Machine-learning estimates, not calculations

When Au on Si's site next to O on C's site in 4H-SiC (P63mc) is calculated with ML-predicted HSE, the pair binding energy (positive if bound) for E_F at the CBM is 2.64 eV.
When a defect pair of Be at an interstitial site and Sc on a lattice site in c-Si is calculated with ML-estimated HSE, the pair binding energy (positive if bound) for E_F at the VBM is 1.27 eV.
When a defect pair of Sn incorporated on the Ga sublattice and an As-on-Ga antisite defect in ZB GaAs is calculated with ML-estimated HSE, the pair binding energy (positive if bound) for neutral defects is 0.11 eV.
We ran estimated HSE on a defect pair of Ge incorporated on the Si sublattice and Ca incorporated on the Si sublattice in β-Si3N4 (P6_3/m, No. 176) and found that its pair binding energy (positive if bound) for Ca_Si^{2-} + Ge_Si^{2-} -> (Ca_Si–Ge_Si)^{4-} is -1.33 eV.
We ran ML-estimated HSE on a defect pair of a B vacancy and Sc incorporated on the B sublattice in cubic BAs (F-43m, No. 216) and found that its pair binding energy (positive if bound) for Sc_B^{0} + V_B^{2-} -> (Sc_B–V_B)^{2-} is 0.8 eV.
When Fe on Hf's site next to Sn on Hf's site in monoclinic HfO2 (P21/c) is calculated with ML-HSE, the pair binding energy (positive if bound) for Fe_Hf^{+} + Sn_Hf^{0} -> (Fe_Hf–Sn_Hf)^{+} is 0.02 eV.
When a defect pair of Ni at an interstitial site and a Ga vacancy in monoclinic Ga2O3 is calculated with ML-estimated HSE, the pair binding energy (positive if bound) for neutral defects is 6.32 eV.
We ran ML-estimated HSE on a defect pair of Ta incorporated on the In sublattice and C incorporated on the O sublattice in bixbyite In2O3 and found that its pair binding energy (positive if bound) for E_F at midgap is -2.77 eV.
We ran ML-HSE on C on N's site next to Cl on N's site in wurtzite AlN (P63mc) and found that its pair binding energy (positive if bound) for neutral defects is 3.82 eV.
When a defect pair of N at an interstitial site and W incorporated on the Hf sublattice in hafnon (HfSiO4) is calculated with estimated HSE, the pair binding energy (positive if bound) for W_Hf^{3-} + N_i^{2-} -> (W_Hf–N_i)^{5-} is -0.84 eV.
When a defect pair of Nb incorporated on the Ge sublattice and Al incorporated on the Ge sublattice in rutile GeO2 is calculated with estimated HSE, the pair binding energy (positive if bound) for neutral defects is 4 eV.
We ran surrogate HSE on a defect pair of Hf incorporated on the Al sublattice and As incorporated on the O sublattice in θ-Al2O3 and found that its pair binding energy (positive if bound) for neutral defects is 3.37 eV.